Approximate values from a learned model for materials that may not exist (not simulated directly):

ML-HSE06+SOC run on ZnSTe (81.25% Te)–InAs heterointerface on a (110) InAs0.4375P0.5625 substrate (remark: this method failed a lab check) finished: ΔE_c (InAs relative to ZnS0.1875Te0.8125) = -1.18 eV
ML-r2SCAN with hybrid band edges run on a-Hf0.9Mg0.1O1.38N0.35/Ga2AsP gate stack (remark: a learned potential made the glass; this method failed a lab check) finished: conduction-band offset ΔE_c (Hf0.9Mg0.1O1.38N0.35 minus Ga2AsP) = 1.27 eV
ML-r2SCAN with HSE06's shift run on amorphous Zr68Ta19Ge8Te5 oxide (remark: a learned potential made the glass; this method failed a lab check) finished: estimated Tauc-plot optical bandgap = 4.75 eV
ML-r2SCAN run on Rb3KCu2Sb2 (Pm), temp. 300 K finished: isotopically pure lattice thermal conductivity = 0.59 W m⁻¹ K⁻¹